# Neural-network predictions

Calculations on orthorhombic ThGa2ReIr7Au2 in Pmmm with ML-r²SCAN yield a compression modulus of 243 GPa.

With ML-r2SCAN+rVV10, we obtain for non-crystalline silicon germanium aluminum oxide (Si0.89Ge0.08Al0.03O1.985) (remark: a learned potential made the glass) an E of 66 GPa.

With ML-HSE06, we obtain for Cs2NbBr6 in P4/mnc a predicted electronic band gap of 1.4 eV.

With ML-r²SCAN, we obtain for ScIn3/Ge(001) an interfacial energy of 0.5 J m⁻².

Calculations on a neutral missing phosphorus atom in tetragonal Hf4ZnP in I422 (P-rich) with ML-r²SCAN yield a formation energy of 4.5 eV.

Calculations on non-crystalline bismuth zinc oxide (Bi0.9Zn0.1O1.45) with ML-r2SCAN+rVV10 (remark: a learned potential made the glass) yield a formation energy per atom of -1.3 eV atom⁻¹.

With ML-r²SCAN, we obtain for a-HfO2 covered by largely disordered Zn3Ir, interfacial oxygen 7 nm⁻² (remark: a learned potential made the glass) a work of adhesion W_ad for rigid separation of 3.3 J m⁻².

Calculations on the (101) surface of Nb7C3 in Pnma with ML-BEEF-vdW, on RPBE's structures yield a ΔE_OH* (BEEF-vdW) of -2.1 eV.